Bi7O18Pa3 (P1), F(O), defect formation energy minimized over growth conditions by ML-r2SCAN with HSE06 band edges (remark: further charges may be stable) -> formation energy in the 0 charge state with the Fermi level at the valence band maximum 1.0 eV
LiAgAl2Te4 (I-4), interstitial Te, in the growth that favours it most by ML-r2SCAN+rVV10 with HSE06 band edges (remark: further charges may be stable) -> formation energy in the 0 charge state with the Fermi level at the valence band maximum 1.8 eV
Ge2HfO6 (C2/c), v(O), defect formation energy minimized over growth conditions by ML-r2SCAN with HSE06 band edges (remark: further charges may be stable) -> formation energy in the 0 charge state with the Fermi level at the valence band maximum 0.7 eV
O8Sr6Th (Fm-3m), Th(Sr), defect formation energy minimized over growth conditions by ML-r2SCAN with HSE06 band edges (remark: further charges may be stable) -> formation energy in the 0 charge state with the Fermi level at the valence band maximum 2.1 eV
AgCd3InS5 (P1), Cl on S's site, in the growth that favours it most by ML-r2SCAN with HSE06 band edges (remark: further charges may be stable) -> formation energy in the 0 charge state with the Fermi level at the valence band maximum 1.3 eV
S3Sr (P-42_1m), F(S), defect formation energy minimized over growth conditions by ML-r2SCAN with HSE06 band edges (remark: further charges may be stable) -> formation energy in the 0 charge state with the Fermi level at the valence band maximum 1.5 eV
AgAlCd2Te4 (I-42m), Si(Al), defect formation energy minimized over growth conditions by ML-r2SCAN+rVV10 with HSE06 band edges (remark: further charges may be stable) -> formation energy in the 0 charge state with the Fermi level at the valence band maximum 1.3 eV
GeMg2SiSr2 (P4mm), Si(Ge), defect formation energy minimized over growth conditions by ML-r2SCAN with HSE06 band edges (remark: further charges may be stable) -> formation energy in the 0 charge state with the Fermi level at the valence band maximum 0.1 eV
BeS2 (Pa-3), v(S), defect formation energy minimized over growth conditions by ML-r2SCAN with HSE06 band edges (remark: further charges may be stable) -> formation energy in the 0 charge state with the Fermi level at the valence band maximum 1.1 eV
MgBeSn2As4 (I-4), Ru on Be's site, in the growth that favours it most by ML-r2SCAN+rVV10 with HSE06 band edges (remark: further charges may be stable) -> formation energy in the 0 charge state with the Fermi level at the valence band maximum 2.1 eV
BaMgP2O7 (P-1), Mg vacancy, in the growth that favours it most by ML-r2SCAN with HSE06 band edges (remark: further charges may be stable) -> formation energy in the 0 charge state with the Fermi level at the valence band maximum 4.1 eV
Be4SeTe3 (P-4m2), N(Se), defect formation energy minimized over growth conditions by ML-r2SCAN with HSE06 band edges (remark: further charges may be stable) -> formation energy in the 0 charge state with the Fermi level at the valence band maximum 2.7 eV
ZrS3 (P21/m), F on S's site, in the growth that favours it most by ML-r2SCAN+rVV10 with HSE06 band edges (remark: further charges may be stable) -> formation energy in the 0 charge state with the Fermi level at the valence band maximum 1.9 eV
antifluorite CMg2, Mn(Mg), defect formation energy minimized over growth conditions by ML-r2SCAN with HSE06 band edges (remark: further charges may be stable) -> formation energy in the 0 charge state with the Fermi level at the valence band maximum 0.6 eV
As2MgSi (I-42d), Fe(Mg), defect formation energy minimized over growth conditions by ML-r2SCAN with HSE06 band edges (remark: further charges may be stable) -> formation energy in the 0 charge state with the Fermi level at the valence band maximum 1.0 eV
CuGaMnS3 (Cm), Tm(Mn), defect formation energy minimized over growth conditions by ML-r2SCAN with HSE06 band edges (remark: further charges may be stable) -> formation energy in the 0 charge state with the Fermi level at the valence band maximum 2.4 eV